At the ML-r²SCAN level, Li2TiN2 (space group #164) shows an ε(0) of 107.
At the ML-r2SCAN with HSE06 band edges level, a Nb dopant on a Hf site (Nb_Hf) in HfTiO4 (space group #88) (Δμ at the growth limit of lowest defect ΔHf) (remark: further charges may be stable) shows a defect formation energy E^f for a mid-gap Fermi level of 0.10 eV.
According to ML-r2SCAN and r2SCAN+rVV10, Sr2Er3BS8 (space group I-42d) has an ε(0) of 16.6.
At the ML-r²SCAN level, the (110) facet of AuIn (space group #88) shows an E_surf of 0.60 J/m2.
At the ML-r²SCAN level, O and In on each other's sites in NiInIO6 (space group #102) (charge: 0) shows an energy required to interchange two atoms on nearby lattice sites of 7.22 eV.
According to ML-r2SCAN+rVV10, K5Na10Li3Br18 (space group #87) has a formation enthalpy of -1.84 eV/atom.
At the ML-r2SCAN+rVV10 level, the (130) facet of Pd4PtIn (space group #65) shows an electron work function of 4.97 eV.
According to ML-r²SCAN, the crystalline HfWN2–a-SiO2 interface (remark: a learned potential made the glass) has a work per unit area to separate the interface without relaxation of 0.70 J/m2.
At the ML-r²SCAN level, Mg2AuV3 (space group #156) shows a shear modulus of 41.8 GPa.
At the ML-r²SCAN level, SrCoMnN2 (space group #1) shows a formation enthalpy of -0.54 eV/atom.
According to ML-r2SCAN+rVV10, the (021) facet of Be3Bi4Sb2 (space group #12) has an electron work function of 4.29 eV.
According to ML-HSE06+SOC, the junction between Al0.3125Ga0.6875As0.25P0.75 and AlAsP (87.5% P), (001) orientation, at the in-plane lattice constant of InAs0.25P0.75 (remark: this method failed a lab check) has a band offset VBM(Al0.3125Ga0.6875As0.25P0.75) − VBM(AlAs0.125P0.875) of 0.41 eV.